1. SrHBr(001) (P4/nmm) grown on InN(0001)A (P6₃mc): ML-r2SCAN+rVV10 (remark: this method failed a lab check) interface separation energy 0.73 J/m^2
2. Nb₃B₂(100) (P4/mbm) grown on Pt₆Si₅(001) (P2₁/m): ML-r2SCAN+rVV10 (remark: this method failed a lab check) interface separation energy 4.46 J/m^2
3. Ta₂C(10-10) (P-3m1)/TbNiSb(100) (F-43m) interface: ML-r2SCAN+rVV10 with HSE06 band edges (remark: this method failed a lab check; 4f levels left out) Φ_Bn 0.22 eV
4. amorphous Se oxynitride with 23% N: ML-r²SCAN (remark: a learned potential made the glass) per-atom formation energy -1.17 eV per atom
5. Ga₃InSe₄ [Pnma, no. 62]: ML-r2SCAN+rVV10 predicted band gap 1.49 eV
6. PbS [Fm-3m, no. 225], substitutional vanadium on the lead site: ML-r2SCAN+rVV10 with HSE06 band edges (remark: further charges may be stable) ε(0/+1) − E_v 0.38 eV
7. SrCl₂(110) (Fm-3m)/BeS(110) (F-43m) heterojunction: ML-r2SCAN+rVV10 with HSE06 band edges VBM of SrCl₂ relative to BeS -1.64 eV
8. Zn0.125Mg0.875S/CdSe on GaAs0.75P0.25(001): ML-HSE06 with spin–orbit coupling (remark: this method failed a lab check) VBM of Zn₀.₁₂₅Mg₀.₈₇₅S relative to CdSe -1.63 eV
9. As₃Sc₈SiTe₄ [R-3m, no. 166]: ML-r²SCAN shear modulus 51 GPa
10. Cu2PtZn [I-4m2]: ML-r²SCAN compression modulus 178 GPa
11. CrIn₂O₈W [Cmmm, no. 65]: ML-r2SCAN+U shear modulus 84 GPa
12. NbRu(101) (P4/mmm)/CuBS₂(101) (I-42d) interface: ML-r2SCAN+rVV10 with HSE06 band edges (remark: this method failed a lab check) Φ_Bn 1.45 eV
13. CdP₂Si [I-42d, no. 122], Si_{P}: ML-DD-RSH-CAM (remark: further charges may be stable) ε(0/+1) − E_v 0.23 eV
14. Mo2B on SiGe(110): ML-r²SCAN interface energy 1.32 J/m^2
15. BrCuHgSe [Pmma, no. 51], Hᵢ: ML-r2SCAN+rVV10 with HSE06 band edges (remark: further charges may be stable) ε(0/+1) − E_v 0.58 eV
16. NaNO3 [P31]: ML-r2SCAN+rVV10 compression modulus 27.8 GPa